Surrogate-model predictions

| Compound | Symmetry | Case | Functional | Remark | Result |
|---|---|---|---|---|---|
| HfO2 | Pca21 | P_Hf-S_O complex | ML-estimated HSE06 | shallow levels aren't counted | distance of the +7/+5 level below the conduction band 5.43 eV |
| zinc-blende SiGe | - | Zn occupying one Si site with B occupying one Si site as its nearest neighbour, an ordered alloy | ML-predicted HSE06 | shallow levels aren't counted | E_C − ε(-1/-2) 0.76 eV |
| alpha-quartz SiO2 | P3221 | nitrogen at an oxygen site paired with substitutional antimony on the silicon sublattice | ML-estimated HSE06 | shallow levels aren't counted | 0/-2 level below the conduction band minimum 1.48 eV |
| zinc-blende GaAs | - | As-on-Ga substitution immediately neighbouring a single Ta atom replacing Ga | ML-estimated HSE06 | shallow levels aren't counted | transition level below conduction band (+2/+1) 0.71 eV |